Machine-learning estimates, not calculations

formula	functional	remark	work of separation [J m-2]
Pm-3m NiAl(110) on P63/mmc LaSeF(10-10)	ML-r2SCAN+rVV10	this method failed a lab check: work of separation	0.49